Values estimated by a neural network for known or invented materials (not calculations)

[ML-r2SCAN] CsSrAsTe3 (space group P21/c), at 300 K: lattice thermal conductivity κl in the absence of isotopic disorder = 0.36 W/(m·K)
[ML-r2SCAN] GaYP₂ (space group P4̄), 300 K: lattice thermal conductivity κl in the absence of isotopic disorder = 3.5 W/(m·K)
[ML-r²SCAN+rVV10] HgAl₄As₄Se (space group Cm), temperature: 300: average lattice thermal conductivity κL at 300 K without isotope scattering (Boltzmann transport equation, r2SCAN) = 4.4 W/(m·K)
[ML-r2SCAN] Rh₂MnSe₄ (space group Fd3̄m), 300 K: lattice thermal conductivity κl in the absence of isotopic disorder = 13.9 W/(m·K)
[ML-r2SCAN] Zn₃MgTe₄ (space group I4̄2m), temperature: 300: average lattice thermal conductivity κL at 300 K without isotope scattering (Boltzmann transport equation, r2SCAN) = 13.4 W/(m·K)
[ML-r2SCAN] BaSr₅As₄ (space group P4): average lattice thermal conductivity κL at 300 K without isotope scattering (Boltzmann transport equation, r2SCAN) = 0.97 W/(m·K)
[ML-r2SCAN] Rb₃Sc₃OTe₄S (space group P2₁/c): average lattice thermal conductivity κL at 300 K without isotope scattering (Boltzmann transport equation, r2SCAN) = 0.89 W/(m·K)
[ML-r²SCAN+rVV10] BeInGaSnP₄ (space group I4̄), temperature: 300: average lattice thermal conductivity κL at 300 K without isotope scattering (Boltzmann transport equation, r2SCAN) = 33 W/(m·K)